Estimated by a model fitted to DFT

* monoclinic TaAs$_2$(20$\bar{1}$)/fcc Au(110) interface: ML-predicted r2SCAN+rVV10 interfacial work of separation 1.86 J m⁻²
* Ru(0001) on Re-ended ReB2(0001) (rhenium diboride structure): ML-predicted r2SCAN+rVV10 (remark: this method has passed no lab check, and failed one on pairs that react) interfacial work of separation 5.55 J m⁻²
* P-3m1 PtSe2(0001) on P63/mcm Hf5Si3(10-10): ML-predicted r2SCAN+rVV10 interfacial work of separation 2.32 J m⁻²
* C15 NdMg$_2$(111)/orthorhombic InS(101) interface: ML-predicted r2SCAN+rVV10 (remark: this method failed a lab check: work of separation) interfacial work of separation 2.23 J m⁻²
* cubic TiN(100)/cubic FeNi$_3$(111) interface: ML-predicted r2SCAN+rVV10 interfacial work of separation 2.37 J m⁻²
* hexagonal AuSn(10$\bar{1}$1)/cubic Ca$_3$SnO(100) interface: ML-predicted r2SCAN+rVV10 (remark: this method failed a lab check: work of separation) interfacial work of separation 1.37 J m⁻²
* hexagonal AuSn(0001)/fcc Pd(111) interface: ML-predicted r2SCAN+rVV10 interfacial work of separation 2.98 J m⁻²
* 413 MAX phase AlTi$_4$N$_3$(0001)/cubic Co$_2$MnSi(111) interface: ML-predicted r2SCAN+rVV10 interfacial work of separation 4.92 J m⁻²
* C2/c LiTa3O8(110) on P2/c MgWO4(110): ML-predicted r2SCAN+rVV10 interfacial work of separation 1.3 J m⁻²
* Ru(0001) on top of C40-structured NbSi$_2$(0001): ML-predicted r2SCAN+rVV10 (remark: this method has passed no lab check, and failed one on pairs that react) interfacial work of separation 4.84 J m⁻²
* fcc Al(100)/L12 HfIr$_3$(100) interface: ML-predicted r2SCAN+rVV10 interfacial work of separation 6.78 J m⁻²
* rhombohedral Zr$_3$O(11$\bar{2}$3)/orthorhombic RuB$_2$(100) interface: ML-predicted r2SCAN+rVV10 interfacial work of separation 4.26 J m⁻²
* tetragonal BaTiO$_3$(100)/cubic AgBr(100) interface: ML-predicted r2SCAN+rVV10 interfacial work of separation 0.95 J m⁻²
* Cd(0001) on top of anti-CdI2-structured Ta$_2$C(01$\bar{1}$1): ML-predicted r2SCAN+rVV10 (remark: this method has passed no lab check, and failed one on pairs that react) interfacial work of separation 2.03 J m⁻²
* Fm-3m LaS(100) on P4/mmm FePt(001): ML-predicted r2SCAN+rVV10 interfacial work of separation 1.79 J m⁻²
* cubic Nb$_3$Pt(110)/orthorhombic Gd$_3$NbO$_7$(100) interface: ML-predicted r2SCAN+rVV10 (remark: this method failed a lab check: work of separation) interfacial work of separation 2.7 J m⁻²